Approximate values from a learned model for materials that may not exist (not first-principles results):

ML-r2SCAN run on Re₃Y/HfO₂ interface (remark: a learned potential made the glass) finished: ideal work of separation with unrelaxed surfaces = 3.28 J m-2